CaAl2O4 in No. 33 by ML-DFT (r2SCAN) -> predicted energy gap 5.23 eV
In0.14Ge0.02Te0.84 glass by ML-r2SCAN with HSE06's shift (remark: a learned potential made the glass; this method failed a lab check) -> predicted optical band gap (Tauc) 0.62 eV
Cd(0001)/ZrO2(001) (baddeleyite structure) interface by ML-r2SCAN+rVV10 (remark: this method failed a lab check) -> ideal work of separation (W_sep) 0.56 J/m^2
amorphous Sb47La18Al18Pb17 oxide by ML-r2SCAN with HSE06's shift (remark: a learned potential made the glass; this method failed a lab check) -> predicted optical band gap (Tauc) 3.55 eV
Nd(HLaO2)(SO4)·H2O in No. 76, (110) surface plane by ML-r2SCAN+rVV10 (remark: 4f levels left out) -> valence band maximum below the vacuum level 6.29 eV
FeRh(111) (Pm-3m) deposited on ZrMo2O8(20-1) (C2/c) by ML-r2SCAN+rVV10 with HSE06 band edges (remark: this method failed a lab check) -> Schottky barrier height for electrons 0.54 eV
In0.15Se0.85 glass by ML-DFT (r2SCAN) (remark: a learned potential made the glass) -> DC dielectric constant 13.1
ZrCo3 in P63/mmc, (11-20) surface by ML-DFT (r2SCAN) -> surface energy per unit area 2.24 J/m^2
Bi(0001)/single-layer GeS contact by ML-r2SCAN+rVV10 -> work of separation without relaxation 0.36 J/m^2
Mn2SbSeO3 in No. 221, (210) surface plane by ML-DFT (PBEsol) -> surface energy per unit area 0.35 J/m^2
ordered Hg0.2Zn0.8Pt in No. 123 by ML-DFT (r2SCAN) -> plasma energy 6.89 eV
CaMgSi2O6 in No. 15, arsenic replacing magnesium, in the growth that favours it most by ML-r2SCAN with HSE06 band edges (remark: further charges may be stable) -> E_form (E_F at midgap) 1.48 eV
AlY on top of a-HfSiO4 by ML-DFT (r2SCAN) (remark: a learned potential made the glass) -> ideal work of separation with unrelaxed surfaces 2.32 J/m^2
Cr(100)/single-layer HfSe2 contact by ML-r2SCAN+rVV10 -> work of separation without relaxation 2.44 J/m^2
InAs–Al0.4375In0.5625Sb heterointerface, (001) orientation, at the in-plane lattice constant of In0.125Al0.875Sb by ML-HSE06 with spin–orbit coupling (remark: this method failed a lab check) -> conduction band lineup (In0.5625Al0.4375Sb measured from InAs) 1.26 eV
V2Cr2Mn in No. 63 by ML-hybrid DFT (HSE06) -> predicted energy gap 0.00 eV